# ML estimates for materials that may not exist (not first-principles results)

| compound | symmetry | theory | remark | result |
|---|---|---|---|---|
| bilayer NiGa2S4 | - | ML-r²SCAN+rVV10 | this method failed a lab check | work of separation 0.271 J/m² |
| monoclinic F1 O6 S1 Tc1 | P2_1/c | ML-r²SCAN+rVV10 | - | hole mass 12.8 m_e |